Values estimated by a neural network (not calculations):

With ML-r2SCAN+rVV10, we obtain for ZnMgS₂ (Pna2₁, no. 33) a CBM effective mass of 0.244 m_0.
With ML-r2SCAN+U, we obtain for ZnMn₂Ba₂As₃S₅O₈ (P1̄, no. 2) a CBM effective mass of 3.1 m_0.
With ML-r2SCAN+rVV10, we obtain for TaOSeBr (R3m, no. 160) a CBM effective mass of 0.73 m_0.
With ML-r2SCAN+rVV10, we obtain for Li₃Si₂AgS₆ (P2/c, no. 13) a CBM effective mass of 0.82 m_0.
With ML-r2SCAN, we obtain for K4Nb2Si8O23 (P-1) a CBM effective mass of 23.6 m_0.
Calculations on YHf3Ti3Bi7Se24 (P1) with ML-r2SCAN yield a CBM effective mass of 1.95 m_0.
Calculations on Si16H16F3PO4 (P-1) with ML-r2SCAN+rVV10 yield a CBM effective mass of 2.8 m_0.
Calculations on V2Si2Ge2O13 (P-4) with ML-r2SCAN+U yield a CBM effective mass of 9.9 m_0.
With ML-r2SCAN, we obtain for Tl2TiBr2F4 (C2/m) a CBM effective mass of 10.6 m_0.
Calculations on Pt₃ZnO₇ (Pnma, no. 62) with ML-r2SCAN+U yield a CBM effective mass of 1.43 m_0.
With ML-HSE06 with spin-orbit coupling where it matters, over all directions, we obtain for MgCdSi2As4 (Pna21) (carriers: electrons) a CBM effective mass of 0.32 m_0.
Calculations on InLi₂I₃ (Cmcm, no. 63) with ML-r2SCAN+rVV10 yield a CBM effective mass of 0.49 m_0.
With ML-r2SCAN+U+rVV10, we obtain for Mn₂MgCs₃Cl₉ (R3m, no. 160) a CBM effective mass of 8.3 m_0.
Calculations on KPb2F5 (P21/c) with ML-r2SCAN yield a CBM effective mass of 1.19 m_0.
Calculations on LuB₃H₁₂ (Fm3̄c, no. 226) with ML-r2SCAN yield a CBM effective mass of 0.84 m_0.
Calculations on CoScSr₂O₅ (Cmc2₁, no. 36) with ML-r2SCAN yield a CBM effective mass of 24.7 m_0.